Output of a DFT surrogate for real and hypothetical materials (not first-principles results).

We ran ML-r²SCAN on BiHf4SbP2 (Pmm2) and found that its reflectance at 650 nm is 48.2 %. When BaNd4Os5Si15 (R-3) is calculated with ML-r²SCAN, the reflectance at 650 nm is 45.2 %. When Tm3CuPt (C2/m) is calculated with ML-r²SCAN, the reflectance at 650 nm is 58.1 %. We ran ML-r²SCAN+rVV10 on AuAsTe (Cm) and found that its reflectance at 650 nm is 59.8 %. We ran ML-r²SCAN on WTa7Si16 (C2/m) and found that its reflectance at 650 nm is 47.7 %. When Mo3Ti4Nb (Pmmm) is calculated with ML-r²SCAN, the reflectance at 650 nm is 59.2 %. When AuRh3Ga13Ca8 (P-31m) is calculated with ML-r²SCAN, the reflectance at 650 nm is 56.8 %. We ran ML-r²SCAN on Zn6MgNb (P4/mmm) and found that its reflectance at 650 nm is 57.1 %. We ran ML-r²SCAN on FeCo5Se (P4/mmm) and found that its reflectance at 650 nm is 63.2 %. When ZnSrGe (C2/m) is calculated with ML-r²SCAN, the reflectance at 650 nm is 49.1 %. We ran ML-r²SCAN on Nb4SbAsPC (Pm) and found that its reflectance at 650 nm is 53.5 %. We ran ML-r²SCAN on TiIr4Al (F-43m) and found that its reflectance at 650 nm is 60.1 %. We ran ML-r²SCAN on HfCoSAl (F-43m) and found that its reflectance at 650 nm is 48.6 %. We ran ML-r²SCAN on Rh5NiSe8 (F-43m) and found that its reflectance at 650 nm is 47.5 %. When Hf2PNSe (P-3m1) is calculated with ML-r²SCAN, the reflectance at 650 nm is 35.0 %. When InPd3Sc2 (P-3m1) is calculated with ML-r²SCAN, the reflectance at 650 nm is 57.2 %. When HfScN (Pmn21) is calculated with ML-r²SCAN, the reflectance at 650 nm is 43.1 %. When Hf2PtP (P21/m) is calculated with ML-r²SCAN, the reflectance at 650 nm is 45.7 %. We ran ML-r²SCAN on Hg8Ba (I4/mmm) and found that its reflectance at 650 nm is 61.3 %. We ran ML-r²SCAN on La4TiVSi6 (P63mc) and found that its reflectance at 650 nm is 50.0 %. We ran ML-r²SCAN on Bi2Cu2LaLi3Sb2 (P6_3mc) and found that its reflectance at 650 nm is 46.6 %. When PtIrCu12YBa (P4/mmm) is calculated with ML-r²SCAN, the reflectance at 650 nm is 61.5 %. We ran ML-r²SCAN on Sc4C2SbTe (P-6m2) and found that its reflectance at 650 nm is 44.1 %. We ran ML-r²SCAN on ZnCu2Hf (F-43m) and found that its reflectance at 650 nm is 54.5 %. When Cu5Sr15Ba3Cl2 (P-1) is calculated with ML-r²SCAN, the reflectance at 650 nm is 60.4 %. We ran ML-r²SCAN on Pb2Ir2Mo4Ni6Sc3 (P4mm) and found that its reflectance at 650 nm is 57.6 %. We ran ML-r²SCAN on Y3SeS2 (C2/m) and found that its reflectance at 650 nm is 79.7 %. We ran ML-r²SCAN+rVV10 on Bi4Pd4Mg3 (Immm) and found that its reflectance at 650 nm is 55.3 %. When PtGe2 (platinum digermanide) (Cmce) is calculated with ML-r²SCAN, the reflectance at 650 nm is 53.6 %. We ran ML-r²SCAN on Pd2Ag3Al10Ca4Sr6 (P1) and found that its reflectance at 650 nm is 57.6 %. We ran ML-r²SCAN on Ga3Zn2Ba2 (C2/m) and found that its reflectance at 650 nm is 50.0 %. We ran ML-r²SCAN on AuAgCu4 (Fddd) and found that its reflectance at 650 nm is 73.1 %.